# Neural-network predictions for materials that may not exist

[ML-DFT-r2SCAN] Au9Pd2Zn in P-3m1, (20-21) surface: E_surf = 1.0 J/m^2
[ML-DFT-r2SCAN] Fe8Ga in R-3, (21-31) surface: E_surf = 2.5 J/m^2
[ML-DFT-r2SCAN] orthorhombic Ag₈Co₂CrSb₂ in #59, (010)-oriented surface: E_surf = 0.8 J/m^2
[ML-r2SCAN+rVV10] triclinic C₉H₁₃NO₃ in #2, (113)-oriented surface: E_surf = 0.2 J/m^2
[ML-r2SCAN+rVV10] trigonal In₂S₃ in #164, (0001)-oriented surface: E_surf = 0.1 J/m^2
[ML-DFT-r2SCAN] BiSbTeO6 in P-31c, (11-20) surface: E_surf = 0.5 J/m^2
[ML-DFT-r2SCAN] hexagonal ReNbSi in #189, (202̄1)-oriented surface: E_surf = 2.5 J/m^2
[ML-DFT-r2SCAN] monoclinic Ga₆Al₁₇GdO₃₆ in #8, (112̄)-oriented surface: E_surf = 1.6 J/m^2
[ML-DFT-r2SCAN] triclinic FeCo₃Cs₂Te₄ in #1, (001)-oriented surface: E_surf = 0.2 J/m^2
[ML-DFT-r2SCAN] monoclinic V₇TiN₅ in #6, (010)-oriented surface: E_surf = 2.6 J/m^2
[ML-DFT-r2SCAN] BH27C14N12O7 in P1, (001) surface: E_surf = 0.1 J/m^2
[ML-DFT-r2SCAN] hexagonal Sn₃Ra₄Ba₈Te₆S₉ in #176, (101̄2)-oriented surface: E_surf = 0.5 J/m^2